Sb(0001) grown on cubic ZnS(110) was studied in ML-r2SCAN+rVV10 (remark: this method failed a lab check), where its ideal work of separation equals 0.28 J/m².